A fitted model's guesses for real and hypothetical materials

ML-r2SCAN+rVV10 run on monoclinic Cd2K4GeSiTe8(010) [No. 9] finished: surface energy = 0.31 J m⁻²
ML-r2SCAN+rVV10 run on film of Pd(111) on Pd2Si(10−11) (remark: this method failed a lab check) finished: ideal work of separation = 3.25 J m⁻²
ML-r2SCAN+rVV10 with HSE06 band edges run on Fd-3m La2Zr2O7(110) on I4/mmm Pb2SiO4(001) finished: valence-band edge of La2Zr2O7 above that of Pb2SiO4 = -1.62 eV
ML-r2SCAN run on Pd9Pt5 [C2/m], (710) surface finished: ΔE_Cl* (r2SCAN) = -1.07 eV
ML-r2SCAN run on hexagonal Al12Rh4Ba3 [No. 194] finished: bulk modulus B = 87 GPa
ML-r2SCAN run on orthorhombic La2GeS5 [No. 63] finished: average lattice thermal conductivity κL at 300 K without isotope scattering (Boltzmann transport equation, r2SCAN) = 1.42 W m-1 K-1
ML-r2SCAN+rVV10 with HSE06 band edges run on cubic BaMoO3(100) on top of rhombohedral CdCN2(01-12) (remark: this method failed a lab check) finished: Ec − EF at the interface = 1.37 eV
ML-r2SCAN+rVV10 with HSE06 band edges run on single-layer Sb2Te3 in contact with IrTe2 (remark: this method failed a lab check) finished: Ec − EF at the interface = 0.23 eV